Output of a DFT surrogate for possibly hypothetical materials

Crystal & Space group & Case & Functional & Defect formation enthalpy ΔH$_f$ [eV] \\
\hline
MgSb$_2$Se$_4$ & Pnma, no. 62 & neutral Se vacancy defect ($\mathrm{v_{Se}}$), selenium-rich environment & ML-r2SCANh & 1.9 \\
Al$_{17}$Ir$_{19}$Pd$_{25}$ & C2/m, no. 12 & neutral Ir vacancy defect ($\mathrm{v_{Ir}}$), iridium-rich environment & ML-r²SCAN & 0.2 \\
Nb5Pt3 & Cmmm & neutral Nb vacancy, Nb-rich & ML-r²SCAN & 2.0 \\
MnNbO$_4$ & I4$_1$md, no. 109 & neutral O vacancy defect ($\mathrm{v_{O}}$), oxygen-rich environment & ML-r2SCAN+U & 3.4 \\
CsHgNaS$_2$ & I$\bar{4}$m2, no. 119 & neutral S vacancy defect ($\mathrm{v_{S}}$), sulfur-rich environment & ML-HSE06 & 1.9 \\
Li$_5$NbO$_5$ & C2/m, no. 12 & neutral O vacancy defect ($\mathrm{v_{O}}$), oxygen-rich environment & ML-r²SCAN & 6.3 \\
Ga$_2$GeTe & Pmc2$_1$, no. 26 & neutral Ge vacancy defect ($\mathrm{v_{Ge}}$), germanium-rich environment & ML-r²SCAN & 2.2 \\
Ce2BiCuS5 & Pnma, No. 62 & neutral sulfur vacancy, at the S-rich extreme & ML-r2SCAN+rVV10 & 2.4 \\
AlLa$_2$O$_6$Sc & Pc, no. 7 & neutral O vacancy defect ($\mathrm{v_{O}}$), oxygen-rich environment & ML-r²SCAN & 6.9 \\
GaSe$_8$W$_4$ & F$\bar{4}$3m, no. 216 & neutral W vacancy defect ($\mathrm{v_{W}}$), tungsten-rich environment & ML-r²SCAN & 1.4 \\
Pd$_{12}$Sc$_3$Sn & P4/mmm, no. 123 & neutral Sc vacancy defect ($\mathrm{v_{Sc}}$), scandium-rich environment & ML-r²SCAN & 4.7 \\
NdNiAl2 & Cmcm & neutral Nd vacancy, Nd-rich & ML-r²SCAN & 3.7 \\
As$_2$S$_5$Sr$_8$ & C2/m, no. 12 & neutral S vacancy defect ($\mathrm{v_{S}}$), sulfur-rich environment & ML-r²SCAN & 5.2 \\
RhSbTe$_4$ & P2/m, no. 10 & neutral Rh vacancy defect ($\mathrm{v_{Rh}}$), rhodium-rich environment & ML-r2SCAN+rVV10 & 2.4 \\
Pd$_2$YZn & Pnma, no. 62 & neutral Zn vacancy defect ($\mathrm{v_{Zn}}$), zinc-rich environment & ML-r²SCAN & 1.6 \\
C$_8$Ta$_{15}$TeZr$_6$ & P$\bar{4}$, no. 81 & neutral C vacancy defect ($\mathrm{v_{C}}$), carbon-rich environment & ML-r²SCAN & 2.7 \\
CdO$_3$Pd & R$\bar{3}$, no. 148 & neutral O vacancy defect ($\mathrm{v_{O}}$), oxygen-rich environment & ML-r²SCAN & 2.2 \\
Co$_6$InU & R32, no. 155 & neutral In vacancy defect ($\mathrm{v_{In}}$), indium-rich environment & ML-r²SCAN & 1.5 \\
PrSn$_5$ & P6/mmm, no. 191 & neutral Pr vacancy defect ($\mathrm{v_{Pr}}$), praseodymium-rich environment & ML-r²SCAN & 2.9 \\
Hf2InC & P63/mmc & neutral Hf vacancy, Hf-rich & ML-r²SCAN & 5.1 \\
LiNi$_2$Pr$_2$ & Cmmm, no. 65 & neutral Li vacancy defect ($\mathrm{v_{Li}}$), lithium-rich environment & ML-r²SCAN & 0.6 \\
C$_4$Nd$_2$Ru & Ibam, no. 72 & neutral C vacancy defect ($\mathrm{v_{C}}$), carbon-rich environment & ML-r²SCAN & 1.2 \\
GePd$_2$SiSr & I4mm, no. 107 & neutral Pd vacancy defect ($\mathrm{v_{Pd}}$), palladium-rich environment & ML-r²SCAN & 1.7 \\
HfSe$_3$Sr & Pnma, no. 62 & neutral Se vacancy defect ($\mathrm{v_{Se}}$), selenium-rich environment & ML-r2SCAN+rVV10 & 3.6 \\